Neural-network predictions for materials that may not exist (not calculations):

formula  method  remark  Schottky barrier height for electrons [eV]
ErZn<sub>12</sub> contact to Si(110), with segregated Hf  ML-r2SCAN with HSE06 band edges  this method failed a lab check; 4f levels left out  0.4
Mg<sub>2</sub>La contact to GaSb(001)  ML-r2SCAN with HSE06 band edges  this method failed a lab check  0.1
ScGa2 on AlGaN2(000-1)  ML-r2SCAN with HSE06 band edges  this method failed a lab check  1.6
Er contact to AlN(10-10)  ML-r2SCAN with HSE06 band edges  this method failed a lab check; 4f levels left out  2.3
LaIr<sub>2</sub> contact to CdS(0001)  ML-r2SCAN with HSE06 band edges  this method failed a lab check  -0.4
Y<sub>5</sub>Ge<sub>3</sub> contact to InAs(110)  ML-r2SCAN with HSE06 band edges  this method failed a lab check  -0.5
RhGa on AlN(10-10)  ML-r2SCAN with HSE06 band edges  this method failed a lab check  2.9
Ta<sub>3</sub>Sb contact to AlSb(110)  ML-r2SCAN with HSE06 band edges  this method failed a lab check  1.0
NbTe<sub>2</sub> contact to Si(001)  ML-r2SCAN with HSE06 band edges  this method failed a lab check  0.4
YZn contact to GaN(10-10)  ML-r2SCAN with HSE06 band edges  this method failed a lab check  0.9
Nb<sub>3</sub>Ge contact to ZnO(0001)  ML-r2SCAN with HSE06 band edges  this method failed a lab check  -0.6
LaPt<sub>5</sub> contact to ZnS(110)  ML-r2SCAN with HSE06 band edges  this method failed a lab check  1.6
MoIr contact to AlGaSb<sub>2</sub>(001)  ML-r2SCAN with HSE06 band edges  this method failed a lab check  0.5
Ir<sub>2</sub>P contact to BeTe(001)  ML-r2SCAN with HSE06 band edges  this method failed a lab check  1.9
Co2Si on Si(001)  ML-r2SCAN with HSE06 band edges  this method failed a lab check  0.6
Rh2Sb on AlGaN2(10-10)  ML-r2SCAN with HSE06 band edges  this method failed a lab check  2.2
GdB<sub>2</sub> contact to O-terminated diamond(001)  ML-r2SCAN with HSE06 band edges  this method failed a lab check; 4f levels left out  3.3
Pd5B2 on Ga2AsP(001)  ML-r2SCAN with HSE06 band edges  this method failed a lab check  1.2
TiSb contact to AlN(000-1)  ML-r2SCAN with HSE06 band edges  this method failed a lab check  1.9
Zr<sub>2</sub>Ag contact to SiGe(001)  ML-r2SCAN with HSE06 band edges  this method failed a lab check  0.5
LaB<sub>6</sub> contact to InGaP<sub>2</sub>(001)  ML-r2SCAN with HSE06 band edges  this method failed a lab check  0.6
ScP contact to ZnS(001)  ML-r2SCAN with HSE06 band edges  this method failed a lab check  1.1
LaIr<sub>5</sub> contact to Si(111), with segregated Cl  ML-r2SCAN with HSE06 band edges  this method failed a lab check  0.6
MoB contact to O-terminated diamond(001)  ML-r2SCAN with HSE06 band edges  this method failed a lab check  3.4
CaAg on ZnO(0001)  ML-r2SCAN with HSE06 band edges  this method failed a lab check  -0.3
TiOs contact to InAlAs<sub>2</sub>(001)  ML-r2SCAN with HSE06 band edges  this method failed a lab check  0.5
WGe<sub>2</sub> contact to 3C-SiC(001)  ML-r2SCAN with HSE06 band edges  this method failed a lab check  0.5
HfZn<sub>2</sub> contact to Si(001)  ML-r2SCAN with HSE06 band edges  this method failed a lab check  0.3
ScPd<sub>2</sub>Ga contact to c-BN(110)  ML-r2SCAN with HSE06 band edges  this method failed a lab check  2.7
Nb<sub>5</sub>Si<sub>3</sub> contact to c-BN(001)  ML-r2SCAN with HSE06 band edges  this method failed a lab check  3.2
PdH contact to N-terminated diamond(001)  ML-r2SCAN with HSE06 band edges  this method failed a lab check  3.4
Hf<sub>2</sub>Au contact to β-Ga<sub>2</sub>O<sub>3</sub>(010)  ML-r2SCAN with HSE06 band edges  this method failed a lab check  0.1